{"formula": "monoclinic Hf4AlGaN2 (hafnium aluminum gallium nitride)", "sg": "#11", "xc": "ML-r²SCAN", "ωp [eV]": 3.6}
{"formula": "hexagonal SrCuGe (strontium copper germanide)", "sg": "#187", "xc": "ML-r2SCAN, from the Fermi surface", "average Drude plasma frequency [eV]": 4.9}
{"formula": "orthorhombic LaNiRuAs2 (lanthanum nickel ruthenium arsenide)", "sg": "#63", "xc": "ML-r²SCAN", "ωp [eV]": 3.1}
{"formula": "orthorhombic Ta3Ni2Ge2Pt10W", "sg": "#42", "xc": "ML-r²SCAN", "ωp [eV]": 2.7}
{"formula": "hexagonal Zr-Au-Zn compound ZrAuZn4", "sg": "#191", "xc": "ML-r²SCAN", "ωp [eV]": 4.9}
{"formula": "orthorhombic Ti-Fe-Ni-Rh compound Ti6Fe3NiRh2", "sg": "#47", "xc": "ML-r²SCAN", "ωp [eV]": 4.0}
{"formula": "monoclinic La-Mg-Co compound La3Mg3Co2", "sg": "#12", "xc": "ML-r²SCAN", "ωp [eV]": 2.4}
{"formula": "Hf5AlInN3", "sg": "Imm2", "xc": "ML-r²SCAN", "ωp [eV]": 3.3}
{"formula": "PdRu2Al3", "sg": "P4/mmm", "xc": "ML-r²SCAN", "ωp [eV]": 5.4}
{"formula": "hexagonal Zn-Cu-Ni-Ag compound ZnCuNi4Ag18", "sg": "#193", "xc": "ML-r²SCAN", "ωp [eV]": 5.5}
{"formula": "trigonal Ca3YZn2SiAu5", "sg": "#149", "xc": "ML-r²SCAN", "ωp [eV]": 3.7}
{"formula": "SiPtV2", "sg": "Cmcm", "xc": "ML-r²SCAN", "ωp [eV]": 2.8}
{"formula": "orthorhombic ScMn2Fe2Sb2 (scandium manganese iron antimonide)", "sg": "#62", "xc": "ML-r²SCAN", "ωp [eV]": 1.7}
{"formula": "tetragonal Y-Pt-Ga compound Y5Pt4Ga", "sg": "#123", "xc": "ML-r²SCAN", "ωp [eV]": 5.2}
{"formula": "trigonal MnAl12Fe12Co2Si3", "sg": "#164", "xc": "ML-r²SCAN", "ωp [eV]": 2.5}
{"formula": "rhombohedral Ni3AuP8 (nickel gold phosphide)", "sg": "#148", "xc": "ML-r²SCAN", "ωp [eV]": 2.8}